A fitted model's guesses for materials that may not exist (not calculations).

According to ML-r2SCAN, Br2CdFRb in P2_1/m has a clamped-ion permittivity ε_∞ computed with the r2SCAN functional of 2.90.